Properties predicted by machine learning for real and hypothetical materials (not first-principles results):

When amorphous 63SnO2–23.3In2O3–13.7Ga2O3 (mol%) is calculated with ML-r²SCAN+rVV10 (remark: a learned potential made the glass), the Young's modulus is 121 GPa. We ran ML-r²SCAN+rVV10 on amorphous 84Ta2O5–11Al2O3–5Nb2O5 (mol%) (remark: a learned potential made the glass) and found that its Young's modulus is 90 GPa. We ran ML-r²SCAN+rVV10 on amorphous 71SiO2–29PbO (mol%) (remark: a learned potential made the glass) and found that its Young's modulus is 47.3 GPa. When amorphous 48.8In2O3–34.7ZrO2–16.5Al2O3 (mol%) is calculated with ML-r²SCAN+rVV10 (remark: a learned potential made the glass), the Young's modulus is 117 GPa. When a-Sb52Ge27Se21 is calculated with ML-r²SCAN+rVV10 (remark: a learned potential made the glass), the Young's modulus is 35.0 GPa. We ran ML-r²SCAN+rVV10 on amorphous In62Zn23Hf15 oxide (remark: a learned potential made the glass) and found that its Young's modulus is 110 GPa. When amorphous 56.4HfO2–33.1SiO2–10.5Ta2O5 (mol%) is calculated with ML-r²SCAN+rVV10 (remark: a learned potential made the glass), the Young's modulus is 101 GPa. When amorphous Si40Ge28Nb24Ga8 oxide is calculated with ML-r²SCAN+rVV10 (remark: a learned potential made the glass), the Young's modulus is 54 GPa. When amorphous Si58B22Mg20 oxide is calculated with ML-r²SCAN+rVV10 (remark: a learned potential made the glass), the Young's modulus is 63 GPa. When amorphous Ca60Ti22Fe18 is calculated with ML-r²SCAN (remark: a learned potential made the glass; the modulus is about 15% above a fully relaxed glass's), the Young's modulus is 23.8 GPa. We ran ML-r²SCAN+rVV10 on a-Si0.63Ta0.37O1.305N0.586 (remark: a learned potential made the glass) and found that its Young's modulus is 110 GPa. When a-Hf0.65Sc0.26Zr0.09O1.314N0.371 is calculated with ML-r²SCAN+rVV10 (remark: a learned potential made the glass), the Young's modulus is 153 GPa. When amorphous Si36Zr34Ga30 oxide is calculated with ML-r²SCAN+rVV10 (remark: a learned potential made the glass), the Young's modulus is 92 GPa. We ran ML-r²SCAN on amorphous Fe55Hf25Ni20 alloy (remark: a learned potential made the glass; the modulus is about 15% above a fully relaxed glass's) and found that its Young's modulus is 123 GPa. We ran ML-r²SCAN+rVV10 on amorphous 66.7ZnO–22.2SnO2–11.1Ga2O3 (mol%) (remark: a learned potential made the glass) and found that its Young's modulus is 106 GPa. When amorphous 45.6Al2O3–29.8La2O3–24.6GeO2 (mol%) is calculated with ML-r²SCAN+rVV10 (remark: a learned potential made the glass), the Young's modulus is 97 GPa. When amorphous 89.5ZnO–10.5Al2O3 (mol%) is calculated with ML-r²SCAN+rVV10 (remark: a learned potential made the glass), the Young's modulus is 93 GPa. We ran ML-r²SCAN+rVV10 on a-Si0.74Mg0.26O1.202N0.359 (remark: a learned potential made the glass) and found that its Young's modulus is 112 GPa. We ran ML-r²SCAN+rVV10 on a-Sb52As11S37 (remark: a learned potential made the glass) and found that its Young's modulus is 25.2 GPa. We ran ML-r²SCAN+rVV10 on amorphous P34Hf32Se34 (remark: a learned potential made the glass) and found that its Young's modulus is 64 GPa. We ran ML-r²SCAN+rVV10 on amorphous W60Zr24Ta13Y3 oxynitride with 22% N (remark: a learned potential made the glass) and found that its Young's modulus is 84 GPa. When a-Ge45Se28Te27 is calculated with ML-r²SCAN+rVV10 (remark: a learned potential made the glass), the Young's modulus is 26.4 GPa. We ran ML-r²SCAN+rVV10 on amorphous Ti81Ge12Sn7 oxide (remark: a learned potential made the glass) and found that its Young's modulus is 114 GPa. When a-Al0.81Ti0.19O1.22N0.25 is calculated with ML-r²SCAN+rVV10 (remark: a learned potential made the glass), the Young's modulus is 166 GPa. We ran ML-r²SCAN+rVV10 on a-S6Ge5Ga3Te86 (remark: a learned potential made the glass) and found that its Young's modulus is 19.4 GPa. When a-Si45N55 (mass density 2.833 g cm⁻³) is calculated with ML-r²SCAN+rVV10 (remark: a learned potential made the glass), the Young's modulus is 254 GPa. We ran ML-r²SCAN+rVV10 on amorphous K32B27Al22Si19 oxide (remark: a learned potential made the glass) and found that its Young's modulus is 35.1 GPa. When amorphous Ta89Al6Si5 oxide is calculated with ML-r²SCAN+rVV10 (remark: a learned potential made the glass), the Young's modulus is 89 GPa. When a-Si0.64Ca0.36O0.579N0.707 is calculated with ML-r²SCAN+rVV10 (remark: a learned potential made the glass), the Young's modulus is 121 GPa. We ran ML-r²SCAN+rVV10 on amorphous 57.5Al2O3–12.4B2O3–23GeO2–7.1Ta2O5 (mol%) (remark: a learned potential made the glass) and found that its Young's modulus is 126 GPa. We ran ML-r²SCAN on amorphous Co75B15Lu10 alloy (remark: a learned potential made the glass; the modulus is about 15% above a fully relaxed glass's) and found that its Young's modulus is 144 GPa. We ran ML-r²SCAN+rVV10 on a-Ge45As22S33 (remark: a learned potential made the glass) and found that its Young's modulus is 42.1 GPa.